ML-r2SCAN+rVV10 gives Na(O2)Br (space group Cmcm) a θ$_{D}$ of 220 K.
ML-r2SCAN meta-GGA predicts that Nb$_{4}$AgAu$_{5}$ (space group P4/mmm) has a θ$_{D}$ of 265 K.
ML-r2SCAN meta-GGA gives Mn$_{2}$NbAl$_{4}$Co (space group Pmmm) a θ$_{D}$ of 529 K.
ML-r2SCAN meta-GGA predicts that FrBO2 (space group Cmmm) has a θ$_{D}$ of 175 K.
ML-r2SCAN meta-GGA predicts that Ti$_{4}$Zn$_{3}$In (space group P4/mmm) has a θ$_{D}$ of 419 K.
ML-r2SCAN meta-GGA gives CaFeAl$_{9}$ (space group P6$_{3}$/mmc) a θ$_{D}$ of 410 K.
ML-r2SCAN meta-GGA gives Sc2ZrPd (space group P4/mmm) a θ$_{D}$ of 311 K.
ML-r2SCAN+rVV10 predicts that TlSrCl$_{3}$ (space group Pnma) has a θ$_{D}$ of 149 K.
ML-r2SCAN meta-GGA predicts that HfPdPtAu (space group F-43m) has a θ$_{D}$ of 201 K.
ML-r2SCAN meta-GGA predicts that Sc$_{15}$Ta$_{5}$Ni$_{8}$Ag$_{3}$Pb$_{9}$ (space group P6$_{3}$/mcm) has a θ$_{D}$ of 290 K.
ML-r2SCAN meta-GGA predicts that La$_{2}$ZrTa$_{9}$VCo (space group P4/mmm) has a θ$_{D}$ of 237 K.
ML-r2SCAN meta-GGA gives MgGa$_{2}$Te$_{2}$S$_{2}$ (space group P1) a θ$_{D}$ of 242 K.
ML-r2SCAN meta-GGA gives Mn2Co2AuPtAl2 (space group P-4m2) a θ$_{D}$ of 386 K.
ML-r2SCAN meta-GGA predicts that YCuCoSb2 (space group I-4m2) has a θ$_{D}$ of 260 K.
ML-r2SCAN meta-GGA predicts that YBi$_{3}$(AsO$_{4}$)$_{4}$ (space group P$\bar{4}$) has a θ$_{D}$ of 374 K.
ML-r2SCAN meta-GGA predicts that Co2NbGa (space group I4/mmm) has a θ$_{D}$ of 440 K.
ML-r2SCAN meta-GGA gives Sc$_{2}$PdS$_{5}$ (space group I4/m) a θ$_{D}$ of 340 K.
ML-r2SCAN meta-GGA gives TmU$_{3}$Nb$_{12}$SiN$_{6}$ (space group R$\bar{3}$m) a θ$_{D}$ of 406 K.
ML-r2SCAN meta-GGA gives AuAlCr4S8 (space group F-43m) a θ$_{D}$ of 382 K.
ML-r2SCAN meta-GGA gives WPt$_{2}$Au (space group I4/mmm) a θ$_{D}$ of 264 K.
ML-r2SCAN meta-GGA predicts that MgPd$_{2}$Cu$_{2}$ (space group C2/m) has a θ$_{D}$ of 304 K.
ML-r2SCAN meta-GGA gives YZrRe3Os (space group I4/m) a θ$_{D}$ of 269 K.
ML-r2SCAN meta-GGA predicts that NaCu$_{3}$V$_{4}$Se$_{12}$ (space group Im$\bar{3}$) has a θ$_{D}$ of 263 K.
ML-r2SCAN meta-GGA gives Y$_{17}$Al$_{23}$In$_{6}$Co$_{2}$ (space group Cmmm) a θ$_{D}$ of 396 K.
ML-r2SCAN+U predicts that LiYNiF$_{6}$ (space group P4$_{2}$nm) has a θ$_{D}$ of 397 K.
ML-r2SCAN meta-GGA gives Sc$_{4}$Ga$_{3}$As (space group I4/mmm) a θ$_{D}$ of 329 K.
ML-r2SCAN meta-GGA predicts that TaTi$_{2}$Al$_{16}$C$_{9}$ (space group P$\bar{6}$m2) has a θ$_{D}$ of 739 K.
ML-r2SCAN+rVV10 gives Ac$_{3}$Sb$_{2}$Se (space group P6$_{3}$/mmc) a θ$_{D}$ of 206 K.
ML-r2SCAN+U gives InSb$_{2}$MoO$_{8}$ (space group F$\bar{4}$3m) a θ$_{D}$ of 547 K.
ML-r2SCAN meta-GGA predicts that ZrNbTi$_{2}$Ge$_{2}$ (space group P4mm) has a θ$_{D}$ of 416 K.
ML-r2SCAN meta-GGA predicts that Hf4VN4 (space group I4/m) has a θ$_{D}$ of 499 K.
ML-r2SCAN meta-GGA gives NaCuInF6 (space group C2/c) a θ$_{D}$ of 301 K.